Machine-learning estimates for known or invented materials (not calculations)

| crystal | symmetry | case | theory | remark | result |
|---|---|---|---|---|---|
| ZnIn4P4Se | R3m | F on Se's site, in the growth that favours it most | ML-r²SCAN+rVV10 with HSE06 band edges | further charges may be stable | ΔH_f (E_F = E_VBM + E_g/2) 0.84 eV |
| AlBi3O6 | R-3 | (12-32) surface | ML-DFT-r2SCAN | - | surface energy per unit area 0.32 J/m2 |
| monolayer PdS2 on Mg(10-10) | - | - | ML-r²SCAN+rVV10 | - | work of adhesion W_adh for rigid separation 1.87 J/m2 |
| In₃W₂O₄ | P2₁/m | (001) face | ML-r²SCAN+rVV10 | - | workfunction 3.77 eV |
| BaB₂FeS₅ | I4/mcm | (110) face | ML-RPBE | - | E_ad of N using RPBE 1.56 eV |
| bilayer of BaPtNSCl(H₂O) | - | - | ML-r²SCAN+rVV10 | this method failed a lab check | separation work 0.536 J/m2 |
| amorphous Ge18Si28S25As29 | - | - | ML-r²SCAN+D3 | a learned potential made the glass | energy of formation -0.15 eV/atom |
| Zr (0001)/MgTiO₃ (101̄4) stack | - | - | ML-r²SCAN+rVV10 with HSE06 band edges | - | n-type SBH 0.73 eV |
| In0.4375Ga0.5625P/Al0.0625Ga0.9375As on Al0.25Ga0.75As(001) | - | - | ML-HSE06+SOC | this method failed a lab check | valence band offset ΔE_v (positive if lower in Al₀.₀₆₂₅Ga₀.₉₃₇₅As) -0.42 eV |
| AsTaFeO₆ | Cc | - | ML-r²SCANh | without LO-TO splitting | maximum zone-center phonon frequency (no LO-TO splitting) 882 cm^-1 |
| MgNi2O4 | C2/m | - | ML-r²SCAN+U | - | hole mass 1.92 m₀ |
| ordered Mg₀.₅Zn₀.₅Te | Cm | point defect v_Zn | ML-r²SCAN+rVV10 with HSE06 band edges | further charges may be stable | (+/0) thermodynamic transition level above the valence band edge 0.21 eV |
| amorphous Hf37Se53In10 | - | - | ML-r²SCAN with HSE06's shift | a learned potential made the glass; this method failed a lab check | estimated optical gap E_opt from Tauc extrapolation 2.19 eV |
| Sr₇CaRh₂O₁₂ | C2/m | - | ML-DFT-HSE06 | - | estimated E_gap 1.07 eV |
| Y6TaInPd2 | Pm | - | ML-DFT-r2SCAN | - | E_form -0.42 eV/atom |
| beta-BeCl₂ | - | (001) face | ML-r²SCAN+rVV10 | - | surface energy per unit area 0.20 J/m2 |
| GaAs₀.₉₃₇₅P₀.₀₆₂₅/InP heterojunction on a (001) Al₀.₀₆₂₅Ga₀.₉₃₇₅As substrate | - | - | ML-HSE06+SOC | this method failed a lab check | valence band offset ΔE_v (positive if lower in InP) 0.26 eV |
| Si (110)/TiSb interface | - | - | ML-r²SCAN with HSE06 band edges | this method failed a lab check | n-type SBH 0.34 eV |
| LaCeAl₂O₆ | Cm | - | ML-DFT-r2SCAN | - | CBM effective mass 4.2 m₀ |
| CsLiCdTe₂ | I4̄m2 | - | ML-r²SCAN+rVV10 | - | static dielectric constant ε_0 9.6 |
| La₃Au₄Zn₄ | Immm | - | ML-DFT-r2SCAN | - | bare plasma frequency ω_pl 3.90 eV |
| rutile-type IrO₂ (100)/hexagonal BaAgP (101̄2) | - | - | ML-r²SCAN+rVV10 | this method failed a lab check | interface separation energy 2.30 J/m2 |
| SrCaMg₂Ga₂ | P6̄2m | - | ML-r²SCAN+rVV10 | - | shear modulus G 24.7 GPa |
| SrGaAgPd₄ | I4/mmm | - | ML-DFT-r2SCAN | - | ρ(300 K) 9.8 uOhm cm |
| AgInO₂ | R3̄m | (011̄2) face | ML-DFT-r2SCAN | - | ionization potential (IP) 5.54 eV |
| La₄Hf₃TiPb₂O₁₆ | I4̄ | - | ML-DFT-r2SCAN | - | E_form -3.37 eV/atom |
| Ac₂Si₂O₇ | P2₁/c | point defect v_O, growth conditions most conducive to defect formation | ML-r²SCAN with HSE06 band edges | further charges may be stable | ΔH_f (E_F = E_VBM + E_g/2) 0.64 eV |
| (N₂H₆)Cl₂ | Pa3̄ | - | ML-DFT-HSE06 | - | estimated E_gap 6.68 eV |
| amorphous Si52H14O34 at 2.053 g/cm³ | - | - | ML-DFT-r2SCAN | a learned potential made the glass | zero-frequency dielectric constant 7.8 |
| YSe | Fm-3m | neutral Y vacancy, Y-rich | ML-r²SCAN+rVV10 | - | formation enthalpy 0.41 eV |
| a-SnO₂–In₂O₃–Al₂O₃ (68.4 mol% SnO₂, 17.8 mol% In₂O₃, 13.8 mol% Al₂O₃) | - | - | ML-r²SCAN+rVV10 | a learned potential made the glass | material density 6.14 g/cc |
| Ca3Hf on amorphous SiO2 | - | - | ML-DFT-r2SCAN | a learned potential made the glass | work of adhesion W_ad for rigid separation 3.18 J/m2 |